Machine-learning estimates for possibly hypothetical materials (not calculations).

According to ML-DFT (r2SCAN), Sc10InCo14Ir7C9 (space group P4/mmm) has a heat of formation of -0.41 eV per atom.